Estimated by a model fitted to DFT

With estimated HSE06, we obtain for the Ge-on-Zn substitution paired with interstitial O at nearest-neighbour distance in zinc-blende ZnS (F-43m) (remark: shallow levels aren't counted) a transition level above valence band (+2/0) of 1 eV. With ML-estimated HSE06, we obtain for the N_O substitutional defect directly beside the Al-on-Si substitution in α-quartz SiO2 (remark: shallow levels aren't counted) a E(+3/+2) − E_VBM of 0.53 eV. With ML-estimated HSE06, we obtain for a single C atom replacing O and Sn on the Mg sublattice on neighbouring sites in rock-salt MgO (remark: shallow levels aren't counted) an energy of the 0/-2 transition above the valence band top of 5.79 eV. Calculations on a complex of a H interstitial and a vanadium interstitial in cubic ceria with ML-HSE06 (remark: shallow levels aren't counted) yield a transition level ε(+3/+2) measured from the VBM of 2.38 eV. Calculations on a defect pair of a boron dopant on a silicon site and a vanadium dopant on a carbon site in 4H-silicon carbide with ML-predicted HSE06 hybrid DFT (remark: shallow levels aren't counted) yield a transition level above valence band (+2/+1) of 0.11 eV. Calculations on a complex of Cd replacing a Ga atom and a Mg atom occupying a Ga site in β-Ga2O3 (C2/m) with ML-predicted HSE06 (remark: shallow levels aren't counted) yield a +1/0 level relative to the VBM of 0.56 eV. With ML-estimated HSE06, we obtain for an interstitial Cu atom and a single Ga atom replacing Ti side by side in tetragonal SrTiO3 (I4/mcm) (remark: shallow levels aren't counted) a transition level above valence band (+1/0) of 1.74 eV. Calculations on Ni substituting for In as a nearest neighbour of a single C atom replacing O in bixbyite In2O3 (Ia-3) with ML-HSE06 (remark: shallow levels aren't counted) yield a +5/+3 ionization level above the VBM of 1.73 eV. With surrogate HSE06, we obtain for the first-neighbour pair formed by the Ti-on-Si substitution and an interstitial Na atom in zircon, ZrSiO4 (remark: shallow levels aren't counted) a transition level above valence band (+1/0) of 4.55 eV. Calculations on the nearest-neighbour pair of Cd on the In sublattice and W at a site normally held by In in zinc-blende InP with ML-estimated HSE06 (remark: shallow levels aren't counted) yield a +2/+1 level relative to the VBM of 0.64 eV. With estimated HSE06, we obtain for a complex of substitutional Mo on the Ga site and substitutional N on the As site at nearest-neighbour separation in zinc-blende GaAs (F-43m) (remark: shallow levels aren't counted) a thermodynamic charge transition level (0/-1) from the valence band of 1.07 eV. Calculations on tantalum replacing an aluminum atom next to a hydrogen atom at an interstitial site in θ-Al2O3 with ML-HSE06 (remark: shallow levels aren't counted) yield a location of ε(+1/0) above the valence band edge of 4.99 eV.